melt-quenched amorphous 39.8Ta₂O₅-43.8SiO₂-16.4La₂O₃ (mol%) by ML-r2SCAN+rVV10 (remark: a learned potential made the glass) → ΔEf -3.18 eV/atom
melt-quenched amorphous Si₇₀N₁₈H₁₂ (2.413 g/cm3) by ML-r2SCAN+rVV10 (remark: a learned potential made the glass) → ΔEf -0.11 eV/atom
melt-quenched amorphous Zn₀.₅₄Si₀.₄₆O₀.₇N₀.₅₀₇ by ML-r2SCAN+rVV10 (remark: a learned potential made the glass) → ΔEf -1.62 eV/atom
melt-quenched amorphous In₂₂Si₂₇Sb₁₈Te₃₃ by ML-r2SCAN+rVV10 (remark: a learned potential made the glass) → ΔEf -0.02 eV/atom
a-Zr₈₇Si₁₃ by ML-r2SCAN (remark: a learned potential made the glass) → ΔEf -0.15 eV/atom
amorphous Si37Ca31Ni32 by ML-r2SCAN (remark: a learned potential made the glass) → ΔEf -0.40 eV/atom
melt-quenched amorphous 86.4TiO₂-13.6Nb₂O₅ (mol%) by ML-r2SCAN+rVV10 (remark: a learned potential made the glass) → ΔEf -3.18 eV/atom
melt-quenched amorphous Si₀.₇₈Y₀.₂₂O₀.₆₈₅N₀.₈₀₄ by ML-r2SCAN+rVV10 (remark: a learned potential made the glass) → ΔEf -2.09 eV/atom
melt-quenched amorphous 71SiO₂-12.3Na₂O-9Nb₂O₅-7.7B₂O₃ (mol%) by ML-r2SCAN+rVV10 (remark: a learned potential made the glass) → ΔEf -2.81 eV/atom
amorphous Hf86Mg14 oxynitride with 21% N by ML-r2SCAN+rVV10 (remark: a learned potential made the glass) → ΔEf -3.20 eV/atom
melt-quenched amorphous Y₄₆Co₇Te₂₆Se₂₁ by ML-r2SCAN+rVV10 (remark: a learned potential made the glass) → ΔEf -1.32 eV/atom
melt-quenched amorphous Si₀.₇₂Hf₀.₂₈O₁.₃₃₃N₀.₄₄₄ by ML-r2SCAN+rVV10 (remark: a learned potential made the glass) → ΔEf -2.60 eV/atom
melt-quenched amorphous 58.5In₂O₃-30.5HfO₂-11Ga₂O₃ (mol%) by ML-r2SCAN+rVV10 (remark: a learned potential made the glass) → ΔEf -2.20 eV/atom
melt-quenched amorphous 92Al₂O₃-8Nb₂O₅ (mol%) by ML-r2SCAN+rVV10 (remark: a learned potential made the glass) → ΔEf -3.19 eV/atom
melt-quenched amorphous B₀.₃₈Hf₀.₃₂Sc₀.₃O₀.₈₆₅N₀.₅₃ by ML-r2SCAN+rVV10 (remark: a learned potential made the glass) → ΔEf -2.59 eV/atom
amorphous Hf55La25Al20 oxynitride with 43% N by ML-r2SCAN+rVV10 (remark: a learned potential made the glass) → ΔEf -2.74 eV/atom
amorphous Sb18Si10Ga9Se63 by ML-r2SCAN+rVV10 (remark: a learned potential made the glass) → ΔEf -0.34 eV/atom
melt-quenched amorphous As₆₇Ge₁₁Se₂₂ by ML-r2SCAN+rVV10 (remark: a learned potential made the glass) → ΔEf 0.05 eV/atom
melt-quenched amorphous 94.7HfO₂-5.3Ga₂O₃ (mol%) by ML-r2SCAN+rVV10 (remark: a learned potential made the glass) → ΔEf -3.58 eV/atom
amorphous Ni88Lu12 oxynitride with 35% N by ML-r2SCAN+rVV10 (remark: a learned potential made the glass) → ΔEf -1.00 eV/atom
melt-quenched amorphous Si₀.₇₅B₀.₁₅Al₀.₁O₀.₉₅₇N₀.₆₁₂ by ML-r2SCAN+rVV10 (remark: a learned potential made the glass) → ΔEf -2.10 eV/atom
melt-quenched amorphous Sb₃S₅₀Se₄₇ by ML-r2SCAN+rVV10 (remark: a learned potential made the glass) → ΔEf 0.11 eV/atom
melt-quenched amorphous 65.5In₂O₃-16.4Ga₂O₃-18.2WO₃ (mol%) by ML-r2SCAN+rVV10 (remark: a learned potential made the glass) → ΔEf -1.88 eV/atom
melt-quenched amorphous 38ZnO-35WO₃-27SnO₂ (mol%) by ML-r2SCAN+rVV10 (remark: a learned potential made the glass) → ΔEf -1.94 eV/atom